Estimated by a model fitted to DFT

formula	theory	remark	ideal work of separation (W_sep) [J/m^2]
tetragonal Pd₄Se(001)/tetragonal TiH₂(101)	ML-r²SCAN+rVV10	-	2.94
P-6m2 ZrTe(10-11) on Pnma HfSi(001)	ML-r²SCAN+rVV10	-	2.21
P-3m1 PtSe2(0001) on P42/mnm TaO2(110)	ML-r²SCAN+rVV10	-	0.45
hexagonal Tc(101̄0)/cubic BaS(100)	ML-r²SCAN+rVV10	this method failed a lab check: work of separation	1.62
Cmcm ZrSi(001) on I41/amd TiO2(101)	ML-r²SCAN+rVV10	this method failed a lab check: work of separation	2.05
bcc K(100)/cubic ZnSe(110)	ML-r²SCAN+rVV10	this method failed a lab check: work of separation	0.66
hexagonal Hf₅Si₃(0001)/bcc W(110)	ML-r²SCAN+rVV10	-	4.68
monoclinic Cu₂SiSe₃(010)/orthorhombic NdGaO₃(001)	ML-r²SCAN+rVV10	-	1.42
fcc Al(100)/cubic YZn(111)	ML-r²SCAN+rVV10	-	2.4
fcc Cu(100)/tetragonal WSi₂(101)	ML-r²SCAN+rVV10	-	3.22
cubic RuAl(110)/rocksaline MgMoN₂(101̄0)	ML-r²SCAN+rVV10	this method failed a lab check: work of separation	2.17
orthorhombic Cr₃C₂(001)/orthorhombic W₂C(010)	ML-r²SCAN+rVV10	-	5.38
Pm-3m VTc(110) on R-3m RbHoSe2(10-14)	ML-r²SCAN+rVV10	this method failed a lab check: work of separation	1.48
chalcopyrite CaGeN₂(001)/rock-salt TmN(100)	ML-r²SCAN+rVV10	-	1.55
rhombohedral CdCN₂(011̄2)/tetragonal Cu₂ZnGeS₄(001)	ML-r²SCAN+rVV10	-	0.58
antifluorite Ir₂P(111)/GaSe(0001) [P6₃/mmc]	ML-r²SCAN+rVV10	this method failed a lab check: work of separation	1.14